{"formula": "interface between Re2P and AlN(0001)", "xc": "ML-r2SCAN", "interfacial energy per unit area (γ_int) [J/m^2]": 2.44}
{"formula": "interface between Ni5Ga3 and GaSb(001)", "xc": "ML-r2SCAN", "interfacial energy per unit area (γ_int) [J/m^2]": 0.92}